ML estimates for possibly hypothetical materials (not simulated directly).

NbPt2/In2AsP(110) contact by ML-DFT (r2SCAN) -> interfacial energy γ 0.9 J m⁻²
Ir1 Nb1 Ni2 (P4/mmm) by ML-DFT (r2SCAN) -> intraband plasma frequency 2.9 eV
Nb1 Os2 Zn1 (Fm-3m) by ML-r2SCAN+rVV10 -> elastic shear modulus 108 GPa
manganese (Mn) (I-43m), Nb at infinite dilution by ML-DFT (r2SCAN) -> impurity solution energy relative to its pure element -0.3 eV
cubic FeNi3(111) on tetragonal bismuth oxyselenide (101) by ML-r2SCAN+rVV10 with HSE06 band edges (remark: this method failed a lab check) -> Schottky barrier to the conduction band -0.5 eV
Co80Hf9B11 glass (at.%) by ML-DFT (r2SCAN) (remark: a learned potential made the glass) -> ρ 9.6 g/cc
Cd(0001) on BaO-ended BaTiO3(001) (cubic perovskite structure) by ML-r2SCAN+rVV10 with HSE06 band edges -> Schottky barrier to the conduction band 1.4 eV
I1 O9 Sm1 V2 (Pbcm), (210) surface by ML-DFT (r2SCAN) -> γ_surf 0.5 J m⁻²
Cr6 In3 Nb12 Ta10 (Pm) by ML-DFT (r2SCAN) -> ΔEf 0.0 eV/atom
InAs (F-43m), interstitial H, in the growth that favours it most by ML-r2SCAN+rVV10 with HSE06 band edges (remark: further charges may be stable) -> formation energy for EF in the middle of the band gap 1.4 eV
stack of two TaMnTe3 monolayers by ML-r2SCAN+rVV10 (remark: this method failed a lab check) -> ideal work of separation 0.33 J m⁻²
GaRh2Ba4 (C2/m) by ML-DFT (r2SCAN) -> predicted band-gap energy 0.0 eV